orthorhombic intermetallic Mg8Ir2Pd (space group Immm, orthorhombic) was studied in ML-r2SCAN, where its estimated bandgap energy equals 0.0 eV.
Within an ML model of the study of adsorption in HSE06+D4 (starting from r2SCAN+rVV10's structures), the hexagonal niobium vanadium boride NbVB4 (10-12) surface (space group P6/mmm, hexagonal) is found to have a CO adsorption energy (HSE06+D4) of -1.6 eV.
Within ML-r2SCAN+rVV10 on a learned potential's paths, Se migration by the interstitial mechanism in MgHg2ZnSe4 (space group I-42m) (path: the easiest) is found to have a migration energy of 0.3 eV.
lead titanate/K0.5Na0.5TaO3, (001) orientation, at the in-plane lattice constant of SrTiO3 was studied in an ML model of a dielectric-dependent hybrid + SOC (remark: this method failed a lab check), where its conduction band discontinuity ΔE_c (positive if higher in K0.5Na0.5TaO3) equals 0.3 eV.
Within ML-r2SCAN, Ba/Mg site exchange in tetragonal barium magnesium oxide Ba3MgO4 (space group P4/nmm, tetragonal) (charge: 0) is found to have an energy cost of swapping two nearby atoms of 2.7 eV.
glassy Ga42Ge24Te11Se23 was studied in ML-r2SCAN+rVV10 (remark: a learned potential made the glass), where its elastic modulus equals 58 GPa.
Within ML-r2SCAN+rVV10, a graphite contact to 1L WSSe (Se side down) is found to have a work of adhesion W_adh for rigid separation of 0.3 J/m2.
Within ML-r2SCAN, the (112) surface of CaMnF4 (space group I4/mcm) (from the bulk band edges) is found to have a VBM depth below vacuum of 6.3 eV.
The (0001) surface of GdBa3Ni8 (space group R3m) was studied in ML-RPBE, where its RPBE-calculated adsorption energy E_ads for OH equals -1.4 eV.
YRu2Ga2 (space group P4/nmm) was studied in ML-r2SCAN, where its Drude plasma energy ħΩ_p equals 3.6 eV.
Within ML-r2SCAN, the orthorhombic Sn2GeS5 (1 2 0) surface (space group Pbam, orthorhombic) is found to have a surface formation energy of 0.1 J/m2.
Within ML-HSE06, Li2B10H10 (space group I41/a) is found to have an optical dielectric constant of 2.8.